Estimates, from a fitted model

Each compound, then its ML-estimated formation enthalpy [eV atom⁻¹]
Rb2PdBr4, -1.41
lanthanum yttrium hydride La0.81Y0.19H3 (Fm-3m), -0.61
K3LaI6, -1.69
zinc antimonide ZnSb2, -0.12
MgH4Br2O2, -1.36
CoSe4, -0.27
zirconium bromide ZrBr4, -1.58
La2Tl2Sb2SO8, -2.14
hafnium silver oxide Hf6Ag2O13, -3.25
Cd2Pt, -0.32
erbium thallium hydride Er2Tl3H9, -0.17
Y4As3, -1.47
Lu2SbSe, -1.52
lithium cerium fluoride LiCeF4, -4.02
AgSe, -0.10
rubidium erbium bromide Rb3Er2Br9, -2.15